Output of a DFT surrogate for materials that may not exist (not simulated directly).

When ZnGaAlTiN4(11-2) in Pc, monoclinic is calculated with ML-r2SCAN, the surface energy is 1.88 J/m2.
We ran ML-r2SCAN on LaBiO2I2(011) in Pmma, orthorhombic and found that its surface energy is 0.28 J/m2.
When the (331) surface of Fr3MnH6 in Fm-3m is calculated with ML-r2SCAN, the surface energy is 0.18 J/m2.
We ran ML-r2SCAN on Pa2O2SeS2(0001) in R-3m, rhombohedral and found that its surface energy is 0.33 J/m2.
When Ti3TcBr4(011) in P21/m, monoclinic is calculated with ML-r2SCAN+rVV10, the surface energy is 0.14 J/m2.
We ran ML-r2SCAN on Hf6As5Se(131) in C2/m, monoclinic and found that its surface energy is 0.74 J/m2.
We ran ML-PBEsol on Ho2ScZrRe6Os2(10-10) in P3m1, trigonal and found that its surface energy is 2.63 J/m2.
We ran ML-r2SCAN on Lu2Ni3CoSi4(106) in P4/nmm, tetragonal and found that its surface energy is 1.85 J/m2.
We ran ML-r2SCAN on Dy7O9F3(0001) in R3, rhombohedral and found that its surface energy is 0.74 J/m2.
We ran ML-r2SCAN on TiMoGa(116) in I4/mmm, tetragonal and found that its surface energy is 2.16 J/m2.
We ran ML-r2SCAN on Gd2AsO5(101) in P-1, triclinic and found that its surface energy is 0.71 J/m2.
When ScTiFe3Co3(011) in Pnma, orthorhombic is calculated with ML-r2SCAN, the surface energy is 2.27 J/m2.
We ran ML-r2SCAN on ScIn2(10-11) in P63/mmc, hexagonal and found that its surface energy is 0.90 J/m2.
We ran ML-r2SCAN on ZrAg4As2(301) in P42/mnm, tetragonal and found that its surface energy is 0.71 J/m2.
When ZnS(10-13) in P6422, hexagonal is calculated with ML-r2SCAN+rVV10, the surface energy is 0.67 J/m2.
We ran ML-r2SCAN+rVV10 on Li7Mg2Ag9RhSe7(111) in F-43m, cubic and found that its surface energy is 0.64 J/m2.